Machine-learning estimates, not calculations

When a Mn_Ga substitution next to selenium in place of one oxygen atom in InGaZnO4 [P2/m] (an ordered alloy) is calculated with ML-HSE06 (remark: shallow levels aren't counted), the transition level above valence band (+3/+2) is 0.29 eV. When sodium replacing an aluminum atom next to the aluminum vacancy in sapphire (Al2O3) is calculated with estimated HSE06 (remark: shallow levels aren't counted), the position of the -2/-3 level above the VBM is 2.22 eV. We ran surrogate HSE06 on Sn in place of one Ca atom beside substitutional Cl on the F sublattice in CaF2 [Fm-3m] (remark: shallow levels aren't counted) and found that its 0/-1 ionization level above the VBM is 8.18 eV. When a single Sc atom replacing Ga adjacent to substitutional Ca on the Ga site in wurtzite GaN is calculated with ML-HSE06 (remark: shallow levels aren't counted), the 0/-1 charge-state transition energy above the VBM is 0.52 eV. When As on O's site next to Ba on Hf's site in monoclinic HfO2 [P21/c] is calculated with estimated HSE06 (remark: shallow levels aren't counted), the thermodynamic charge transition level (-1/-3) from the valence band is 3.31 eV. We ran estimated HSE06 on a Cr interstitial paired with a H_i interstitial in C [Fd-3m] (remark: shallow levels aren't counted) and found that its (+2/+1) level measured from the valence band maximum is 0.32 eV. We ran surrogate HSE06 on Nb replacing a Ga atom beside a Ca atom occupying a Ga site in beta-Ga2O3 [C2/m] (remark: shallow levels aren't counted) and found that its +1/0 level, VBM-referenced is 3.3 eV. When one Mn atom in place of a host Al atom immediately neighbouring Sr at a site normally held by La in rhombohedral LaAlO3 is calculated with ML-estimated HSE06 (remark: shallow levels aren't counted), the thermodynamic 0/-1 level above the valence band is 1.92 eV.